Learned estimates of DFT results for materials that may not exist (not calculations).

Tm on Mg's site in Mg2SnSiP4 (I-4) was studied in ML-r2SCAN with HSE06 band edges (remark: further charges may be stable; 4f levels left out), where its (0/+) charge transition level above the VBM equals 2.17 eV. A F-on-O substitution in SrSnO3 (strontium stannate) (Pnma) was studied in ML-r2SCAN with HSE06 band edges (remark: further charges may be stable), where its (0/+) charge transition level above the VBM equals 3.53 eV. Within ML-hybrid DFT (HSE06), a Te-on-N substitution in Y5LaN6 (C2/m) (remark: further charges may be stable) is found to have a (0/+) charge transition level above the VBM of 1.05 eV. Within ML-hybrid DFT (HSE06), C on O's site in CeSi2O6 (C2/c) (remark: further charges may be stable) is found to have a (0/+) charge transition level above the VBM of 2.52 eV. A N vacancy in CaCN2 (calcium cyanamide) (R-3m) was studied in ML-DD-RSH-CAM (remark: further charges may be stable), where its (0/+) charge transition level above the VBM equals 5.02 eV. Within ML-hybrid DFT (HSE06), a H-on-Se substitution in PbSe (lead selenide) (Fm-3m) (remark: further charges may be stable) is found to have a (0/+) charge transition level above the VBM of 0.60 eV. A Mn-on-Ni substitution in Zn4NiSe5 (P1) was studied in ML-hybrid DFT (HSE06) (remark: further charges may be stable), where its (0/+) charge transition level above the VBM equals 0.13 eV. Within ML-r2SCAN+rVV10 with HSE06 band edges, interstitial As in AlAs (aluminum arsenide) (F-43m) (remark: further charges may be stable) is found to have a (0/+) charge transition level above the VBM of 0.89 eV. N on O's site in Ag2SO3 (P21/c) was studied in ML-hybrid DFT (HSE06) (remark: further charges may be stable), where its (0/+) charge transition level above the VBM equals 0.29 eV. Within ML-r2SCAN+rVV10 with HSE06 band edges, V on Al's site in Al2SiTe (I-42d) (remark: further charges may be stable) is found to have a (0/+) charge transition level above the VBM of 0.22 eV. Within ML-r2SCAN+rVV10 with HSE06 band edges, a Se-on-As substitution in Ba3As14 (P2_1/c) (remark: further charges may be stable) is found to have a (0/+) charge transition level above the VBM of 1.06 eV. Within ML-r2SCAN with HSE06 band edges, an Y-on-Na substitution in NaTmF4 (P3) (remark: further charges may be stable; 4f levels left out) is found to have a (0/+) charge transition level above the VBM of 8.06 eV. Within ML-DD-RSH-CAM, a Br vacancy in C20H16Br2CuN8O8 (P-1) (remark: further charges may be stable) is found to have a (0/+) charge transition level above the VBM of 2.33 eV. An interstitial H atom in CaTi2O5 (Pbam) was studied in ML-r2SCAN with HSE06 band edges (remark: further charges may be stable), where its (0/+) charge transition level above the VBM equals 3.73 eV. Within ML-hybrid DFT (HSE06), K vacancy in K5AlO4 (Pca21) (remark: further charges may be stable) is found to have a (0/+) charge transition level above the VBM of 0.21 eV. A Sb-on-Sn substitution in SrSnSiO5 (C2/c) was studied in ML-r2SCAN with HSE06 band edges (remark: further charges may be stable), where its (0/+) charge transition level above the VBM equals 4.32 eV. A Tm-on-K substitution in cubic antiperovskite K3OI was studied in ML-hybrid DFT (HSE06) (remark: further charges may be stable; 4f levels left out), where its (0/+) charge transition level above the VBM equals 1.97 eV. Se on P's site in KZnP (P63/mmc) was studied in ML-DD-RSH-CAM (remark: further charges may be stable), where its (0/+) charge transition level above the VBM equals 2.00 eV. An O vacancy in Mg5CdO6 (C2/m) was studied in ML-DD-RSH-CAM (remark: further charges may be stable), where its (0/+) charge transition level above the VBM equals 3.95 eV. A Ga-on-S substitution in HfS2 (hafnium disulfide) (P-3m1) was studied in ML-hybrid DFT (HSE06) (remark: further charges may be stable), where its (0/+) charge transition level above the VBM equals 1.57 eV. An As vacancy in NaSrAs (P-6m2) was studied in ML-DD-RSH-CAM (remark: further charges may be stable), where its (0/+) charge transition level above the VBM equals 1.56 eV. A vanadium-on-Si substitution in SiO2 (silica) (P3_121) was studied in ML-PBE0 (remark: further charges may be stable), where its (0/+) charge transition level above the VBM equals 3.02 eV. Within ML-r2SCAN with HSE06 band edges, an Al-on-La substitution in LaBiCu2O2Se2 (P4mm) (remark: further charges may be stable) is found to have a (0/+) charge transition level above the VBM of 0.16 eV. Within ML-hybrid DFT (HSE06), N vacancy in SrGe2N2 (P42mc) (remark: further charges may be stable) is found to have a (0/+) charge transition level above the VBM of 1.27 eV. A Te vacancy in Sr5CaTe6 (C2/m) was studied in ML-hybrid DFT (HSE06) (remark: further charges may be stable), where its (0/+) charge transition level above the VBM equals 2.11 eV. A vanadium-on-Ca substitution in Ca4Sb2O (I4/mmm) was studied in ML-hybrid DFT (HSE06) (remark: further charges may be stable), where its (0/+) charge transition level above the VBM equals 0.36 eV. Within ML-DD-RSH-CAM, an In-on-Cd substitution in Cu2CdSiTe2S2 (Fmm2) (remark: further charges may be stable) is found to have a (0/+) charge transition level above the VBM of 0.92 eV. A Cl vacancy in Fr2NaErCl6 (Fm-3m) was studied in ML-DD-RSH-CAM (remark: further charges may be stable; 4f levels left out), where its (0/+) charge transition level above the VBM equals 6.26 eV. Within ML-hybrid DFT (HSE06), C on Y's site in SrY2Si3O10 (P-1) (remark: further charges may be stable) is found to have a (0/+) charge transition level above the VBM of 3.36 eV. Within ML-r2SCAN+rVV10 with HSE06 band edges, a C-on-Bi substitution in antiperovskite Sr3BiN (remark: further charges may be stable) is found to have a (0/+) charge transition level above the VBM of 0.15 eV. Interstitial Te in Ca2TeSe (P3m1) was studied in ML-DD-RSH-CAM (remark: further charges may be stable), where its (0/+) charge transition level above the VBM equals 0.80 eV. Within ML-r2SCAN with HSE06 band edges, an I-on-O substitution in Ag2CdGeO4 (I-42m) (remark: further charges may be stable) is found to have a (0/+) charge transition level above the VBM of 1.04 eV.